a-TiGeBaOx (Ti:Ge:Ba = 52:32:16) by ML-DFT-r2SCAN (remark: a learned potential made the glass) => static dielectric constant 15.8